ML-r2SCAN and r2SCAN+rVV10 predicts that Si2TeSe2 (Cc) has a static dielectric constant ε_0 of 6.6.
ML-r2SCAN gives RbLi2ErO3 (C2/c, No. 15) a static dielectric constant ε_0 of 12.5.
ML-r2SCAN predicts that ZrTa2O7 (Pnna) has a static dielectric constant ε_0 of 34.7.
ML-r2SCAN and r2SCAN+rVV10 gives CsPrS2 (R-3m) a static dielectric constant ε_0 of 12.4.
ML-HSE06 predicts that Na2UW2O10 (P-1, No. 2) has a static dielectric constant ε_0 of 13.2.
ML-r2SCAN and HSE06 predicts that Mg3H4O (Cmcm) has a static dielectric constant ε_0 of 7.4.
ML-r2SCAN gives Ga7AlSi8O28 (P1, No. 1) a static dielectric constant ε_0 of 7.3.
ML-r2SCAN gives LiYTlSbO6 (P-1, No. 2) a static dielectric constant ε_0 of 16.8.
ML-r2SCAN and r2SCAN+rVV10 gives GeSbF5 (P1) a static dielectric constant ε_0 of 12.1.
ML-r2SCAN gives Au3Ho13S24 (C2) a static dielectric constant ε_0 of 17.3.
ML-r2SCAN+rVV10 gives lithium zinc arsenide (P4/nmm, No. 129) a static dielectric constant ε_0 of 19.3.
ML-r2SCAN+rVV10 and PBEsol+U gives Cd4AlPTe4 (P21) a static dielectric constant ε_0 of 11.3.